Properties predicted by machine learning (not calculations)

We ran ML-DFT-r2SCAN on Ni2P on O-terminated diamond(001) and found that its interface energy per unit area is -1.06 J/m2.
We ran ML-DFT-r2SCAN on MgPd/GaAs (110) and found that its interface energy per unit area is 0.72 J/m2.